Surrogate-model predictions

1. CuRhO2(01-12) (R-3m) with an AgAlSe2(101) (I-42d) overlayer: ML-estimated r²SCAN+rVV10 work of separation per unit area 1.7 J m⁻²
2. Im-3m Ta(110) on P21/c La2Si2O7(011): ML-estimated r²SCAN+rVV10 (remark: this method failed a lab check: work of separation) work of separation per unit area 0.96 J m⁻²
3. Pd13Te3(111) (Fd-3m) with a Th(111) (Fm-3m) overlayer: ML-estimated r²SCAN+rVV10 work of separation per unit area 4.15 J m⁻²
4. TlBr(110) (Pm-3m) with a ZrAl3(101) (I4/mmm) overlayer: ML-estimated r²SCAN+rVV10 (remark: this method failed a lab check: work of separation) work of separation per unit area 0.88 J m⁻²
5. Na3As(0001) (P63/mmc) with a PdSi(101) (Pnma) overlayer: ML-estimated r²SCAN+rVV10 (remark: this method failed a lab check: work of separation) work of separation per unit area 1.02 J m⁻²
6. ZrO2(110) (Fm-3m) with a RhTe(10-10) (P63/mmc) overlayer: ML-estimated r²SCAN+rVV10 (remark: this method failed a lab check: work of separation) work of separation per unit area 0.43 J m⁻²
7. Pm-3m PrHg(111) on Fm-3m Co2MnSi(111): ML-estimated r²SCAN+rVV10 work of separation per unit area 3.24 J m⁻²
8. BaCu2O2(112) (I41/amd) with a Na(100) (Im-3m) overlayer: ML-estimated r²SCAN+rVV10 (remark: this method failed a lab check: work of separation) work of separation per unit area 0.88 J m⁻²
9. CaP(10-10) (P-62m) with an Al(100) (Fm-3m) overlayer: ML-estimated r²SCAN+rVV10 (remark: this method failed a lab check: work of separation) work of separation per unit area 1.28 J m⁻²
10. CaMg2Bi2(0001) (P-3m1) with a Co(10-11) (P63/mmc) overlayer: ML-estimated r²SCAN+rVV10 (remark: this method failed a lab check: work of separation) work of separation per unit area 1.64 J m⁻²
11. P21/c Co2Al9(001) on Im-3m Nb(110): ML-estimated r²SCAN+rVV10 work of separation per unit area 3.94 J m⁻²
12. PdTe2(0001) (P-3m1) with a Sc5Ge3(0001) (P63/mcm) overlayer: ML-estimated r²SCAN+rVV10 work of separation per unit area 2.3 J m⁻²
13. SrHfO3(101) (Pnma) with a ScS(100) (Fm-3m) overlayer: ML-estimated r²SCAN+rVV10 (remark: this method failed a lab check: work of separation) work of separation per unit area 0.95 J m⁻²
14. FeAs2(010) (Pnnm) with an Au(100) (Fm-3m) overlayer: ML-estimated r²SCAN+rVV10 (remark: this method failed a lab check: work of separation) work of separation per unit area 1.78 J m⁻²
15. Ru7B3(10-10) (P63mc) with a ZrGe(001) (Pnma) overlayer: ML-estimated r²SCAN+rVV10 work of separation per unit area 3.52 J m⁻²
16. Cmcm BaPd(010) on F-43m ScPtSb(100): ML-estimated r²SCAN+rVV10 (remark: this method failed a lab check: work of separation) work of separation per unit area 1.46 J m⁻²
17. Cmcm CrB(010) on Pm-3m CsAu(110): ML-estimated r²SCAN+rVV10 (remark: this method failed a lab check: work of separation) work of separation per unit area 1.26 J m⁻²
18. PtO2(100) (Pnnm) with an YTaO4(001) (P2/c) overlayer: ML-estimated r²SCAN+rVV10 work of separation per unit area 2 J m⁻²
19. Hf2S(0001) (P63/mmc) with a Ti3O(0001) (P-31c) overlayer: ML-estimated r²SCAN+rVV10 work of separation per unit area 3.97 J m⁻²
20. Fm-3m Pt(110) on I4/mmm Mn2Au(001): ML-estimated r²SCAN+rVV10 work of separation per unit area 4.9 J m⁻²
21. ScNi2(111) (Fd-3m) with a LaS(100) (Fm-3m) overlayer: ML-estimated r²SCAN+rVV10 work of separation per unit area 2.26 J m⁻²
22. Fe(110) coating on TiB(101): ML-estimated r²SCAN+rVV10 (remark: this method has passed no lab check, and failed one on pairs that react) interface separation energy 4.44 J m⁻²
23. InAs(100) (F-43m) with an AlTi4N3(0001) (P63/mmc) overlayer: ML-estimated r²SCAN+rVV10 (remark: this method failed a lab check: work of separation) work of separation per unit area 3.29 J m⁻²
24. Mo2C(010) (Pbcn) with a Ni3C(01-12) (R-3c) overlayer: ML-estimated r²SCAN+rVV10 work of separation per unit area 5.12 J m⁻²
25. Pnma PtSi(101) on P4/mmm FePt(001): ML-estimated r²SCAN+rVV10 work of separation per unit area 3.69 J m⁻²
26. F-43m ScNiBi(110) on F-43m InAs(110): ML-estimated r²SCAN+rVV10 work of separation per unit area 1.85 J m⁻²
27. Rb2SnCl6(110) (Fm-3m) with a Sc5Ge3(10-10) (P63/mcm) overlayer: ML-estimated r²SCAN+rVV10 (remark: this method failed a lab check: work of separation) work of separation per unit area 2 J m⁻²
28. SrSi6N8(100) (Imm2) with a VB(010) (Cmcm) overlayer: ML-estimated r²SCAN+rVV10 (remark: this method failed a lab check: work of separation) work of separation per unit area 3.11 J m⁻²
29. LaP(100) (Fm-3m) with an AuBr(001) (P42/ncm) overlayer: ML-estimated r²SCAN+rVV10 work of separation per unit area 0.47 J m⁻²
30. TiSi2(010) (Cmcm) with a Ta2C(0001) (P-3m1) overlayer: ML-estimated r²SCAN+rVV10 work of separation per unit area 4.67 J m⁻²
31. Pmn21 Cu2MgSiS4(010) on Cmcm Al2TiO5(010): ML-estimated r²SCAN+rVV10 work of separation per unit area 0.38 J m⁻²
32. Cmcm Hf3AlN(021) on I4/m Ti4O5(100): ML-estimated r²SCAN+rVV10 work of separation per unit area 2.66 J m⁻²